Hg2Sc2O5 (Pbam), (010) surface plane, from the bulk band edges by ML-DFT-r2SCAN => ionization energy 6.08 eV
GaAs10 (P-1), (-111) surface plane, from the bulk band edges by ML-r2SCAN+rVV10 => ionization energy 5.03 eV
CsYS2 (R-3m), (01-12) surface plane, from the bulk band edges by ML-r2SCAN+rVV10 => ionization energy 4.70 eV
RaSnO3 (P21/c), (001) surface plane, from the bulk band edges by ML-DFT-r2SCAN => ionization energy 5.37 eV
CsReSe4 (I41/a), (112) surface plane, from the bulk band edges by ML-DFT-r2SCAN => ionization energy 5.48 eV
MoSb2O6 (P-1), (100) surface plane, from the bulk band edges by ML-DFT-r2SCAN => ionization energy 6.24 eV
CaLiSb (P63/mmc), (10-10) surface plane, from the bulk band edges by ML-r2SCAN+rVV10 => ionization energy 2.85 eV
Ni3TiO5 (P21/c), (110) surface plane, from the bulk band edges by ML-DFT-r2SCAN => ionization energy 5.81 eV
Li10ZnP4 (P-43m), (110) surface, from the bulk band edges by ML-DFT-r2SCAN => ionization energy 3.75 eV
potassium amide (Fddd), (111) surface plane, from the bulk band edges by ML-DFT-HSE06 => ionization energy 4.09 eV
Ba3MgTa2O9 (P63/mmc), (0001) surface, from the bulk band edges by ML-DFT-r2SCAN => ionization energy 4.26 eV
NiAs2O6 (Pbcn), (100) surface plane, from the bulk band edges by ML-DFT-HSE06 => ionization energy 8.97 eV
YIn2GaS6 (C2/c), (110) surface plane, from the bulk band edges by ML-r2SCAN+rVV10 => ionization energy 6.60 eV
NaSn2Br5 (I4/mcm), (112) surface plane, from the bulk band edges by ML-r2SCAN+rVV10 => ionization energy 6.33 eV
RbI4 (P21/c), (102) surface plane, from the bulk band edges by ML-r2SCAN+rVV10 => ionization energy 5.97 eV
Sc2GeVO6 (C2/c), (001) surface plane, from the bulk band edges by ML-DFT-HSE06 => ionization energy 4.43 eV
C12H13Cl3O (P21), (100) surface plane, from the bulk band edges by ML-DFT-HSE06 => ionization energy 6.13 eV
Ba3In10GeO20 (C2/m), (100) surface plane, from the bulk band edges by ML-DFT-HSE06 => ionization energy 6.10 eV
SrCd2O3 (P-3m1), (10-12) surface plane, from the bulk band edges by ML-DFT-r2SCAN => ionization energy 4.61 eV
MgTiN2 (P2/c), (001) surface plane, from the bulk band edges by ML-DFT-HSE06 => ionization energy 4.51 eV
chalcopyrite MgGeSb2, (110) surface plane, from the bulk band edges by ML-DFT-HSE06 => ionization energy 4.88 eV
CsRb2GeF7 (P-1), (110) surface plane, from the bulk band edges by ML-DFT-r2SCAN => ionization energy 6.48 eV
cadmium pyroniobate (C2/m), (110) surface plane, from the bulk band edges by ML-r2SCAN+U => ionization energy 7.59 eV
Mg2FeSbO6 (R3), (01-12) surface plane, from the bulk band edges by ML-r2SCAN+U => ionization energy 6.61 eV